Neural-network predictions:

Formula & Symmetry & Case & Functional & Remark & Result \\
\hline
Fm-3m KF(100) on P63mc ZnO(10-10) & - & - & ML-r2SCAN+rVV10 with HSE06 band edges & - & ΔE$_v$ (KF relative to ZnO) -3.12 eV \\
gold niobium telluride (Au$_3$NbTe$_4$) & P$\bar{4}$3m, #215 & F atom occupying a Te lattice site (F$_\text{Te}$) & ML-r2SCAN+rVV10 with HSE06 band edges & further charges may be stable & (1+/0) thermodynamic transition level above the valence band edge 0.87 eV \\
V$_2$B$_3$ contact to N-terminated diamond(001) & - & - & ML-r2SCAN with HSE06 band edges & this method failed a lab check & n-SBH 3.38 eV \\
ordered Mg$_{0.5}$Cd$_{0.5}$Te$_{0.75}$Se$_{0.25}$ & C2, #5 & Ag atom occupying a Cd lattice site (Ag$_\text{Cd}$), optimal growth conditions for forming the defect & ML-r2SCAN+rVV10 with HSE06 band edges & further charges may be stable & defect formation energy with E$_F$ halfway between the VBM and CBM 0.43 eV \\
tantalum iron silicide (TaFeSi$_2$) & P2$_1$, #4 & - & ML-r2SCAN, quasi-harmonic to first order & - & r2SCAN-calculated average linear thermal expansivity at room temperature 7.8 ppm/°C \\
AlSi2Sn2PdRh4C2 & Amm2 & - & ML-r2SCAN & - & room-temperature resistivity 32.1 μΩ·cm \\
intermetallic Y$_{12}$Co$_6$Bi & Im$\bar{3}$, #204 & Y and Bi on each other's sites, charge: 0 & ML-r2SCAN & - & E$_f$ (close antisite pair) 2.06 eV \\
W$_{24}$N$_{47}$H & C2, #5 & interstitial W diffusion, ion charge: 1, path: the easiest & ML-r2SCAN on a learned potential's paths & - & E$_m$ 1.86 eV \\
film of hexagonal TaB$_2$(10$\bar{1}$1) on orthorhombic InPO$_4$(010) & - & - & ML-r2SCAN+rVV10 with HSE06 band edges & this method failed a lab check & n-SBH 1.35 eV \\
intermetallic Hf$_3$Ga$_{18}$Cu$_2$Rh$_3$ & Cmcm, #63 & - & ML-r2SCAN & - & free-carrier plasma frequency 3.40 eV \\
I4/mmm ZrH2(112) on F-43m ZnSe(110) & - & - & ML-r2SCAN+rVV10 with HSE06 band edges & this method failed a lab check & n-SBH 0.65 eV \\
hexagonal Si$_3$N$_4$(10$\bar{1}$0)/c-BN(110) interface & - & - & ML-r2SCAN+rVV10 with HSE06 band edges & - & ΔE$_v$ (Si$_3$N$_4$ relative to BN) 0.32 eV \\
Pnma Cs2S(100) on Im-3m W(110) & - & - & ML-r2SCAN+rVV10 & this method failed a lab check & work of separation 0.48 J/m² \\
ScBTe$_3$ & C2/c, #15 & - & ML-PBE0 & without LO-TO splitting & highest optical phonon frequency at Γ 656 1/cm \\
Sn(100)/1L ZrS$_3$ contact & - & - & ML-r2SCAN+rVV10 & - & W$_{ad}$ (unrelaxed) 0.36 J/m² \\
Hf$_3$AsN(110) slab & Cmcm, #63 & - & ML-r2SCAN & - & surface energy γ 1.95 J/m² \\
intermetallic CrFeRh & Imm2, #44 & Fe and Rh on each other's sites, charge: 0 & ML-r2SCAN & - & E$_f$ (close antisite pair) -0.06 eV \\
zinc silicide (Zn$_3$Si) & C2/m, #12 & neutral Zn vacancy (V$_\text{Zn}$), Zn-rich & ML-r2SCAN & - & ΔE$_f$ -0.11 eV \\
ordered BaTe$_{0.2}$S$_{0.8}$ & I4/mmm, #139 & - & ML-HSE06 & - & high-frequency dielectric constant 4.52 \\
YWMnSi2 & I-4m2 & - & ML-r2SCAN & - & formation energy per atom -0.50 eV per atom \\
LiCrB$_2$O$_4$(OH)$_2$ & P$\bar{1}$, #2 & neutral O vacancy (V$_\text{O}$), O-rich & ML-r2SCAN & - & ΔE$_f$ 4.38 eV \\
YRh$_5$ contact to Ge(001) & - & - & ML-r2SCAN with HSE06 band edges & this method failed a lab check & n-SBH 0.56 eV \\
Ru(0001)/1L TiS$_3$ contact & - & - & ML-r2SCAN+rVV10 & - & W$_{ad}$ (unrelaxed) 3.02 J/m² \\
Hf3ZrO8 & I-42m & Nb on Hf's site & ML-DD-RSH-CAM & further charges may be stable & (1+/0) thermodynamic transition level above the valence band edge 4.36 eV \\